# ML estimates for real and hypothetical materials

Calculations on monolayer BiOI on 1T-TaS2 with ML-r²SCAN+rVV10 with HSE06 band edges (remark: this method failed a lab check) yield a φBn of 0.45 eV. Calculations on amorphous B71Ge20Lu9 oxide with ML-DFT (r2SCAN) (remark: a learned potential made the glass) yield an ε(0) of 5.06. With ML-r²SCAN+rVV10, we obtain for Al1 Bi1 O1 S2 (Pnma, orthorhombic) a κL (avg., isotopically pure, 300 K, r2SCAN-BTE) of 3.4 W/m·K. With ML-r²SCAN+rVV10 with HSE06 band edges, we obtain for SrBi₂Ta₂O₉(100) (Cmc2₁)/CoF₂(110) (P4₂/mnm) a valence-band edge of SrBi₂Ta₂O₉ above that of CoF₂ of -0.98 eV. With ML-DFT (r2SCAN), we obtain for Ga1 Hf1 Si1 (Cmcm, orthorhombic) a heat of formation of -0.53 eV atom⁻¹. Calculations on the Br3 Cu2 Rb1 (100) surface (Pnma, orthorhombic) with ML-r²SCAN+rVV10 yield a surface formation energy of 0.25 J m-2. With ML-DFT (r2SCAN), we obtain for CuScOSe (P4/nmm) a compression modulus of 102 GPa. With ML-DFT (r2SCAN), we obtain for a neutral tellurium vacancy in Cr1 La1 O6 Te1 (P-31c, trigonal) (Te-rich conditions) a defect formation energy of 7.45 eV. Calculations on migration of the lithium vacancy in Li4 O12 Sb3 Ta1 (Pca2₁, orthorhombic) (ion charge: 1, path: the easiest) with ML-r²SCAN on a learned potential's paths yield a migration barrier of 1.15 eV. Calculations on the Ag1 Hf1 S4 Sc1 (011) surface (Imma, orthorhombic) (from the bulk band edges) with ML-DFT (r2SCAN) yield an ionisation energy of 4.65 eV. With ML-r²SCAN+rVV10 with HSE06 band edges, we obtain for SrBi₂O₄(100) (C2/m)/BiOF(001) (P4/nmm) a valence-band edge of SrBi₂O₄ above that of BiOF of 1.65 eV. With ML-optB88-vdW, we obtain for Bi4SeAs2 (R-3m) a heat of formation of -0.07 eV atom⁻¹.